Machine-learning estimates, not calculations

## TiO2 in I41/amd, Cr migration by the interstitial mechanism, anatase, charge +2
surrogate HSE06 results
long-range migration barrier: 1.12 eV

## fcc Rh, Zr_Rh with a neighbouring V_Rh
ML-predicted r2SCAN results
activation energy for migration: 1.91 eV

## Co in P63/mmc, vacancy-assisted As on Co sites (with V_Co), hcp
ML-estimated r2SCAN results
energy barrier for diffusion (excluding formation): 0.79 eV

## BeO, diffusing P interstitials [+5], wurtzite
estimated r2SCAN results
migration energy: 3.15 eV

## AlAs, mobile interstitial Zr in charge state 0, zinc-blende
ML-estimated r2SCAN results
long-range migration barrier: 1.79 eV

## cubic BN, interstitial Y atom carrying total charge +3
ML-r2SCAN results
energy barrier for diffusion (excluding formation): 2.57 eV

## YF3 in Pnma, B_i, q = +3, orthorhombic
surrogate r2SCAN results
energy barrier for diffusion (excluding formation): 0.88 eV

## Ti in P63/mmc, Na hopping via vacancies, hcp, on Ti's site, paired with a vacancy of Ti
ML-estimated r2SCAN results
migration barrier: 0.88 eV

## GaSb, mobile interstitial Br [-1], zinc-blende
surrogate r2SCAN results
migration barrier: 1.12 eV

## wurtzite GaN, interstitially diffusing Co in the +3 charge state
estimated HSE06 results
diffusion barrier: 2.08 eV

## zinc-blende BAs, Lu_int [+1]
ML-estimated r2SCAN results
diffusion barrier: 2.17 eV

## LiTaO3 in R3c, interstitial H carrying total charge -1, rhombohedral
estimated r2SCAN results
rate-limiting migration barrier: 0.76 eV

## germanium, Fe in interstitial configuration in charge state +3
estimated HSE06 results
migration barrier: 0.68 eV

## wurtzite ZnO, diffusing N interstitials in the +3 charge state
surrogate HSE06 results
migration enthalpy: 1.42 eV

## CdTe in F-43m, Y on the Cd site paired with a Cd vacancy with charge -1, zinc-blende
estimated r2SCAN results
migration barrier: 1.27 eV

## wurtzite AlN, Ta interstitial [0]
ML-predicted r2SCAN results
diffusion barrier: 1.66 eV

## SiO2 in P3221, 0 state of mobile interstitial Cu, α-quartz
ML-r2SCAN results
activation energy for migration: 0.13 eV

## bixbyite Y2O3, vacancy-mediated As_O (V_O partner) in the +1 charge state
ML-HSE06 results
kinetic barrier to long-range diffusion: 2.22 eV

## ZrO2 in P42/nmc, migration of interstitial Ti, tetragonal, charge 0
ML-estimated r2SCAN results
kinetic barrier to long-range diffusion: 1.54 eV

## SiC in P63mc, interstitially diffusing S in charge state -2, 4H
ML-predicted r2SCAN results
activation energy for migration: 1.59 eV

## MgO in Fm-3m, vacancy-assisted Ge on Mg sites (with V_Mg) carrying total charge 0, rock-salt
estimated r2SCAN results
long-range migration barrier: 2.56 eV

## ZnS, vacancy-assisted Ta on Zn sites (with V_Zn) in charge state +1, zinc-blende
estimated r2SCAN results
hopping barrier for long-range diffusion: 1.73 eV

## HfO2, interstitial Cr atoms, q = +1, polar orthorhombic
ML-r2SCAN results
migration barrier: 2.68 eV

## In2O3, Cu_In with a neighbouring V_In carrying total charge -4, bixbyite
ML-r2SCAN results
migration barrier: 1.91 eV

## ZnTe in F-43m, Ta on Zn moving with a neighbouring V_Zn carrying total charge -2, zinc-blende
ML-estimated r2SCAN results
rate-limiting migration barrier: 1.49 eV

## Ta, K_Ta bound to a nearest-neighbour Ta vacancy, bcc
ML-r2SCAN results
rate-limiting migration barrier: 1.29 eV

## Sc2O3, diffusing I interstitials [+1], bixbyite
estimated r2SCAN results
activation energy for migration: 1.54 eV

## YOF in R-3m, +2 state of Ba on interstitial sites, rhombohedral
surrogate HSE06 results
activation energy for migration: 1.95 eV

## ZnSe in F-43m, interstitial Ni atom carrying total charge +2, zinc-blende
ML-predicted r2SCAN results
migration barrier: 0.53 eV

## Si2N2O, Zr(i) [0], orthorhombic
surrogate r2SCAN results
migration enthalpy: 0.94 eV

## SnO2, diffusing As interstitials in the -1 charge state, rutile
ML-estimated r2SCAN results
long-range migration barrier: 0.8 eV

## TiC in Fm-3m, Pd migration by the vacancy mechanism, rock-salt, on Ti's site, paired with a vacancy of Ti
estimated r2SCAN results
migration barrier: 4.77 eV